Output of a DFT surrogate (not simulated directly)

[ML-DFT (r2SCAN)] BaCaRu2O6 [P-3m1]: universal anisotropy index = 0.75
[ML-r2SCAN+rVV10] Sr2YAg3Sb4 [P-4m2]: universal anisotropy index = 0.83
[ML-DFT (r2SCAN)] Y6SbP2O3 [C2/m, No. 12]: universal anisotropy index = 0.42
[ML-DFT (r2SCAN)] Cu6Hg2SnS8 [P-4m2]: universal anisotropy index = 0.93
[ML-DFT (r2SCAN)] Mn6Zn2Pd16Pt9Au [P-6m2]: universal anisotropy index = 0.48
[ML-DFT (r2SCAN)] intermetallic Mg2ZrZn [P4mm, No. 99]: universal anisotropy index = 1.38
[ML-DFT (r2SCAN)] intermetallic Ba5MgAg2 [I-4m2, No. 119]: universal anisotropy index = 0.37
[ML-DFT (r2SCAN)] barium magnesium zinc sulfide BaMgZnS3 [Pnnm, No. 58]: universal anisotropy index = 0.33
[ML-DFT (r2SCAN)] intermetallic Pr2NiZn [Amm2, No. 38]: universal anisotropy index = 1.70
[ML-DFT (r2SCAN)] Sc2Hf2Ag [I4/mmm]: universal anisotropy index = 0.60
[ML-DFT (r2SCAN)] lanthanum copper palladium silicide La2Cu3PdSi4 [P-4m2, No. 115]: universal anisotropy index = 0.29
[ML-DFT (r2SCAN)] CaZn2GaAl [Imm2]: universal anisotropy index = 0.281
[ML-DFT (r2SCAN)] strontium iridium zinc hydride SrIr2Zn2H [P4/mmm, No. 123]: universal anisotropy index = 0.78
[ML-DFT (r2SCAN)] intermetallic CaScPd4In2 [P-6m2, No. 187]: universal anisotropy index = 0.225
[ML-r2SCAN+rVV10] La4Tm4Te7As2S7 [P-4m2]: universal anisotropy index = 0.71
[ML-DFT (r2SCAN)] Ba2InMnO6 [Fm-3m]: universal anisotropy index = 0.065
[ML-DFT (r2SCAN)] calcium lithium ruthenium phosphide CaLiRuP2 [I-4m2, No. 119]: universal anisotropy index = 0.208
[ML-DFT (r2SCAN)] titanium aluminum boride Ti3AlB4 [Pmmm, No. 47]: universal anisotropy index = 0.205
[ML-DFT (r2SCAN)] Pd6MoInZn5Zr5 [I-4m2, No. 119]: universal anisotropy index = 0.96
[ML-DFT (r2SCAN)] LaCu3Al2 [P6/mmm]: universal anisotropy index = 0.179
[ML-DFT (r2SCAN)] ordered ZnInSe1.5S0.5 [C2, No. 5]: universal anisotropy index = 0.91
[ML-r2SCAN+rVV10] barium titanium aluminum germanide Ba2Ti6AlGe2 [Pnma, No. 62]: universal anisotropy index = 0.90
[ML-r2SCAN+rVV10] palladium arsenide Pd5As3 [Pm, No. 6]: universal anisotropy index = 0.71
[ML-DFT (r2SCAN)] Au3Pt2Bi5V2Ti3 [P4/mmm, No. 123]: universal anisotropy index = 0.64
[ML-DFT (r2SCAN)] InBeSi2O6 [R-3, No. 148]: universal anisotropy index = 1.44
[ML-DFT (r2SCAN)] LiTa4C4 [I4/m]: universal anisotropy index = 0.49
[ML-DFT (r2SCAN)] intermetallic Fe6AgPd [I4/mmm, No. 139]: universal anisotropy index = 2.71
[ML-DFT (r2SCAN)] intermetallic Mg2Sn7 [P-31m, No. 162]: universal anisotropy index = 2.21
[ML-DFT (r2SCAN)] intermetallic Zr6PtIn2 [P-62m, No. 189]: universal anisotropy index = 0.136
[ML-r2SCAN+rVV10] Sb2B4O12C2 [P2_1/c, No. 14]: universal anisotropy index = 6.0
[ML-r2SCAN+rVV10] Mo3VTe6S2 [P-6m2, No. 187]: universal anisotropy index = 3.0
[ML-r2SCAN+U] Ag2As3(P2O7)2 [P-1]: universal anisotropy index = 3.1